Properties predicted by machine learning for real and hypothetical materials (not calculations)

[ML-r2SCAN+rVV10] Y2AgO [R-3m]: negative ratio of transverse to axial strain = 0.32
[ML-r²SCAN] Ca2Y2ZnCuSn2 [F-43m]: negative ratio of transverse to axial strain = 0.25